europium(II) chloride (space group Pnnm, no. 58) by ML-r2SCAN => volume 29.3 Å³ per atom